Calculated results with some random noise added

bixbyite In2O3 (Ia-3), C in place of one O atom by approximate HSE06 (remark: the host may rearrange around C_O(+4)) -> location of ε(+4/+2) above the valence band edge 2.53 eV